Task: estimate the ML-HSE result for Ca$_{6}$RuN$_{5}$(010) surface in Cmcm (from the bulk band edges).
Answer: VBM depth below vacuum 3.10 eV

Q: What does an ML model of a dielectric-dependent hybrid + spin-orbit coupling give for the β-Al$_{0.25}$In$_{0.25}$Ga$_{1.5}$O$_{3}$/β-Ga$_{1.5}$Al$_{0.5}$O$_{3}$ interface, coherently strained to ($\bar{2}$01)-oriented β-AlGaO$_{3}$ (remark: this method failed a lab check)?
A: The electron barrier from β-Al$_{0.25}$In$_{0.25}$Ga$_{1.5}$O$_{3}$ into β-Al$_{0.5}$Ga$_{1.5}$O$_{3}$ is 0.31 eV.

Q: What does ML-r2SCAN with HSE06 band edges give for a Cl atom occupying an O lattice site (ClO) in Sr$_{2}$Bi$_{2}$O$_{5}$ in P2$_{1}$/m (optimal growth conditions for forming the defect) (remark: further charges may be stable)?
A: The formation energy for E$_{F}$ in the middle of the band gap is 1.33 eV.

Task: estimate the ML-r2SCAN+rVV10 with HSE06 band edges result for orthorhombic BaPdS$_{2}$(110) contacted by monoclinic Nb$_{2}$Se$_{3}$(10$\bar{1}$) (remark: this method failed a lab check).
Answer: n-type barrier height 0.59 eV

Task: estimate the ML-r²SCAN result for amorphous Fe$_{0.86}$Ta$_{0.1}$Sn$_{0.04}$ (remark: a learned potential made the glass; the modulus is about 15% above a fully relaxed glass's).
Answer: Young's modulus of elasticity 141 GPa

Task: estimate the ML-r2SCAN+rVV10 result for Sn4Se3S in R3m (temperature: 300).
Answer: directionally averaged lattice thermal conductivity κ$_{l}$ at room temperature for a monoisotopic composition (Peierls–Boltzmann equation, r2SCAN) 1.43 W/m·K

Q: What does ML-r2SCAN+rVV10 give for amorphous Hf60La28Zr12 oxide (remark: a learned potential made the glass)?
A: The mass density ρ$_{m}$ is 7.99 g/cm³.

Q: What does ML-r2SCAN+rVV10 give for Hf$_{8}$N$_{5}$ in P$\bar{4}$m2?
A: The bulk modulus K is 216 GPa.